Machine-learning estimates, not calculations

Within surrogate HSE06, W substituting for Zr next to Ba occupying one Zr site in monoclinic ZrO2 is found to have a binding energy in the neutral charge state of 4.46 eV. A F_N substitution paired with substitutional Na on the Si sublattice in sinoite (Si2N2O) was studied in ML-estimated HSE06, where its binding energy of the pair in charge state +1 equals 3.61 eV.